Rb2PbCr2O8 in R-3m, Rb migration by the vacancy mechanism, charge: 2, path: the easiest | ML-HSE06 on a learned potential's paths | migration energy 0.84 eV
ZnIn2ZrO6 in R3, zinc vacancy diffusion, ion charge: 2, path: the easiest | ML-r2SCAN on a learned potential's paths | migration energy 2.61 eV
BeMo3Se4 in P1, Be_i migration, ion charge: 1, path: the easiest | ML-r2SCAN on a learned potential's paths | migration energy 0.57 eV
Sr5(NO4)3F in P63/m, fluorine vacancy diffusion, ion charge: -1, path: the easiest | ML-HSE06 on a learned potential's paths | migration energy 0.75 eV
Ca3Al2S6 in I4/mmm, sulfur vacancy diffusion, ion charge: -2, path: the easiest | ML-r2SCAN on a learned potential's paths | migration energy 0.62 eV
ZrPtGe in P63mc, Ge_i migration, ion charge: 2, path: the easiest | ML-HSE06 on a learned potential's paths | migration energy 0.96 eV
LaAlTe3 in Pm-3m, lanthanum vacancy diffusion, ion charge: 3, path: the easiest | ML-r2SCAN on a learned potential's paths | migration energy 1.59 eV
magnesium selenide (MgSe) in P63mc, magnesium vacancy diffusion, ion charge: 2, path: the easiest | ML-r2SCAN+rVV10 on a learned potential's paths | migration energy 0.74 eV
Cd3ZnTe4 in P-43m, Te migration by the interstitial mechanism, path: the easiest | ML-HSE06 on a learned potential's paths | migration energy 0.26 eV
MnHf3N3 in P4/nmm, Mn migration by the vacancy mechanism, path: the easiest | ML-r2SCAN on a learned potential's paths | migration energy 2.02 eV
BaCo2In in Pmma, cobalt vacancy diffusion, path: the easiest | ML-r2SCAN on a learned potential's paths | migration energy 1.18 eV
NdS in Fm-3m, S migration by the vacancy mechanism, path: the easiest | ML-r2SCAN on a learned potential's paths | migration energy 2.30 eV
Ba2GdTaO6 in I4/m, Gd migration by the vacancy mechanism, charge: 1, path: the easiest | ML-HSE06 on a learned potential's paths | migration energy 3.22 eV
Mg3SnTe in Pm-3m, tellurium vacancy diffusion, path: the easiest | ML-r2SCAN+rVV10 on a learned potential's paths | migration energy 1.87 eV
SnH3C5O3S in P-1, Sn migration by the vacancy mechanism, charge: 1, path: the easiest | ML-r2SCAN on a learned potential's paths | migration energy 1.06 eV
Dy2MnSi in Pmma, manganese vacancy diffusion, path: the easiest | ML-r2SCAN on a learned potential's paths | migration energy 1.04 eV